1. Ga4Te3 (Pnnm), Bi dopant on a Te site: ML-HSE (remark: further charges may be stable) transition level above valence band (+1/0) 0.01 eV
2. Ag2GaAlO4 (P-3m1), Si on Ga's site: ML-HSE (remark: further charges may be stable) transition level above valence band (+1/0) 2.39 eV
3. ThRaSb2 (R-3m), Th vacancy defect: ML-DD-RSH-CAM (remark: further charges may be stable) transition level above valence band (+1/0) 0.24 eV
4. ZnCd2MgTe4 (I-4), In dopant on a Cd site: ML-r²SCAN+rVV10 with HSE06 band edges (remark: further charges may be stable) transition level above valence band (+1/0) 1.95 eV
5. RaO (radium oxide) (P4/nmm), Bi dopant on a Ra site: ML-HSE (remark: further charges may be stable) transition level above valence band (+1/0) 2.64 eV
6. ordered In1.5Ga0.5O3 (Ia-3), Pt dopant on an In site: ML-HSE (remark: further charges may be stable) transition level above valence band (+1/0) 2.18 eV
7. PoO2 (polonium dioxide) (Fm-3m), interstitial H: ML-HSE (remark: further charges may be stable) transition level above valence band (+1/0) 2.55 eV
8. ordered Cd0.75Zn0.25Se (P-43m), F dopant on a Se site: ML-HSE (remark: further charges may be stable) transition level above valence band (+1/0) 1.68 eV
9. barium tungstate-II, H dopant on an O site: ML-HSE (remark: further charges may be stable) transition level above valence band (+1/0) 3.96 eV
10. NaSi (sodium silicide) (C2/c), C dopant on a Si site: ML-DD-RSH-CAM (remark: further charges may be stable) transition level above valence band (+1/0) 0.43 eV
11. GeAsS (C2/m), As vacancy: ML-r²SCAN+rVV10 with HSE06 band edges (remark: further charges may be stable) transition level above valence band (+1/0) 0.26 eV
12. BiMgK (Cmcm), antisite Bi on the K sublattice: ML-HSE (remark: further charges may be stable) transition level above valence band (+1/0) 0.40 eV
13. ordered CsSe0.5S0.5 (P31m), interstitial H: ML-HSE (remark: further charges may be stable) transition level above valence band (+1/0) 0.85 eV
14. Cu2BiKS3 (P-1), antisite Bi on the K sublattice: ML-r²SCAN with HSE06 band edges (remark: further charges may be stable) transition level above valence band (+1/0) 1.05 eV
15. MnB4O7 (manganese tetraborate) (Pmn2_1), Mn self-interstitial: ML-r²SCAN with HSE06 band edges (remark: further charges may be stable) transition level above valence band (+1/0) 5.19 eV
16. Bi2Te2Se (R-3m), Sn dopant on a Bi site: ML-r²SCAN+rVV10 with HSE06 band edges (remark: further charges may be stable) transition level above valence band (+1/0) 0.28 eV
17. HgRb2H4 (Pnma), H vacancy defect: ML-r²SCAN with HSE06 band edges (remark: further charges may be stable) transition level above valence band (+1/0) 2.57 eV
18. ZnSnAsP (I212121), F on Zn's site: ML-HSE (remark: further charges may be stable) transition level above valence band (+1/0) 0.56 eV
19. Zn3O2S (Pc), Dy dopant on a Zn site: ML-HSE (remark: further charges may be stable; 4f levels left out) transition level above valence band (+1/0) 2.47 eV
20. SnRaO3 (Pm-3m), interstitial H: ML-DD-RSH-CAM (remark: further charges may be stable) transition level above valence band (+1/0) 3.25 eV
21. Mg2Si (magnesium silicide) (Fm-3m), Si vacancy defect: ML-HSE (remark: further charges may be stable) transition level above valence band (+1/0) 0.55 eV
22. ordered ZnTe0.125Se0.875 (F-43m), Al dopant on a Zn site: ML-r²SCAN with HSE06 band edges (remark: further charges may be stable) transition level above valence band (+1/0) 2.10 eV
23. CaY2ZrO6 (R3), Mg on Ca's site: ML-r²SCAN with HSE06 band edges (remark: further charges may be stable) transition level above valence band (+1/0) 0.93 eV
24. Ta2O5 (tantalum pentoxide) (C2/c), Cl dopant on an O site: ML-r²SCAN with HSE06 band edges (remark: further charges may be stable) transition level above valence band (+1/0) 4.30 eV
25. HfSr4N4 (P-1), N vacancy defect: ML-r²SCAN with HSE06 band edges (remark: further charges may be stable) transition level above valence band (+1/0) 1.96 eV
26. InScTe3 (Cmc2_1), F dopant on a Te site: ML-HSE (remark: further charges may be stable) transition level above valence band (+1/0) 0.40 eV
27. AgRbSe4 (P2_12_12_1), P dopant on a Se site: ML-HSE (remark: further charges may be stable) transition level above valence band (+1/0) 0.47 eV
28. InSiS3 (C2/m), P dopant on a S site: ML-r²SCAN+rVV10 with HSE06 band edges (remark: further charges may be stable) transition level above valence band (+1/0) 0.63 eV
29. MoO3 (Pna21), interstitial H: ML-DD-RSH-CAM (remark: further charges may be stable) transition level above valence band (+1/0) 3.44 eV
30. Sr2ScGaS5 (Cmc21), Te on Sr's site: ML-HSE (remark: further charges may be stable) transition level above valence band (+1/0) 1.15 eV
31. AlMg2AgSe4 (I-42m), Zn dopant on a Mg site: ML-HSE (remark: further charges may be stable) transition level above valence band (+1/0) 0.01 eV
32. TiMgN2 (Pna2_1), antisite Ti on the N sublattice: ML-DD-RSH-CAM (remark: further charges may be stable) transition level above valence band (+1/0) 2.89 eV